Learned estimates of DFT results for materials that may not exist

ML-r²SCAN run on Cd2CrRe2O12 [Pba2] finished: ΔHf = -1.69 eV per atom
ML-r²SCAN run on Sr2Li8AlB3Sb8 [#7] finished: ΔHf = -0.52 eV per atom